| Formula | Space group | Theory | εs |
|---|---|---|---|
| Sc2ZnO5 | C2/c | ML-r2SCAN+U and HSE06 | 14 |
| LuFeO3 | P63/mmc | ML-DFT-r2SCAN | 22 |
| Lu2Ti2O7 | C2/m | ML-DFT-r2SCAN | 14 |
| Ba4Ta2O9 | P321 | ML-r2SCAN and r2SCAN+rVV10 | 15 |
| BeGeAs2 | I-42d | ML-HSEsol | 11 |
| ScPaPo4 | P312 | ML-r2SCANh | 25 |
| V3Tc3O10 | Cmc2_1 | ML-r2SCAN+U, with HSE06's ε∞ | 20 |
| AgOF | C222_1 | ML-r2SCAN+U and HSE06 | 7 |
| SrTi3MnO8 | P3m1 | ML-r2SCAN+U and HSE06 | 42 |
| Mg6WSO12 | P21/c | ML-DFT-r2SCAN | 14 |
| CaMnSbF | P4/nmm | ML-PBEsol+U | 18 |
| Fe7Mo3O18 | Cmmm | ML-r2SCAN and HSE06 | 28 |
| Y2LuFe3O9 | Pnma | ML-r2SCAN+U and PBEsol+U | 28 |
| Gd3AlO6 | Pnma | ML-r2SCANh | 15 |
| BaHPO3·H2O | P2_1/c | ML-r2SCAN and r2SCAN+rVV10 | 7 |
| Sr2Zn5SO6 | P-1 | ML-DFT-r2SCAN | 12 |
| CdB2Se3Te | P1 | ML-DFT-r2SCAN | 10 |
| SrAlSbO5 | C2/c | ML-PBEsol+U | 11 |
| BaZnB2O5 | C2 | ML-PBE0 | 8 |
| InZr3N5 | P-1 | ML-r2SCAN and r2SCAN+rVV10 | 44 |
| MgAs2O6 | P-31m | ML-DFT-r2SCAN | 10 |
| BaSr7Mo8O24 | I4/mmm | ML-r2SCAN+U and HSE06 | 24 |
| La2Gd3Ga3O12 | R3 | ML-DFT-r2SCAN | 26 |
| Sc5Si2AuO13 | Cc | ML-PBEsol+U | 17 |
| LiNbSe2 | P6_3/mmc | ML-r2SCAN and r2SCAN+rVV10 | 16 |
| Tl6AsPO8 | Pmma | ML-DFT-r2SCAN | 18 |
| AlGaCo2Ge2O10 | R3m | ML-DFT-r2SCAN | 11 |
| Mg2IO2(AsO4) | R3m | ML-DFT-r2SCAN | 7 |
| CdFe4V2O12 | P2/m | ML-r2SCAN+U, with HSE06's ε∞ | 17 |
| BaAg2Se2 | P-3m1 | ML-r2SCAN and r2SCAN+rVV10 | 14 |
| Ca2SnSe4 | Pnma | ML-r2SCAN and r2SCAN+rVV10 | 9 |
| Sr2Nd2O5 | Cmcm | ML-DFT-r2SCAN | 20 |